These calculated values have been blurred a little, so none is exact

Crystal	System	Theory	Association energy ((Zr_Hf–V_O)^0 formed from Zr_Hf^0 + V_O^0, positive if bound) [eV]
monoclinic hafnium(IV) oxide	V_O–Zr_Hf pair	approximate HSE06	0.26